Estimates from a network trained on simulations (not calculations).

According to ML-r2SCAN with HSE06's shift, a-Al₀.₄P₀.₃Si₀.₃Ox (remark: a learned potential made the glass; this method failed a lab check) has an estimated optical band gap (Tauc) of 7.03 eV.
According to ML-DFT (r2SCAN), a Nb₃Pt/AlGaN₂ (101̄0) stack has a specific interfacial energy of 1.33 J m⁻².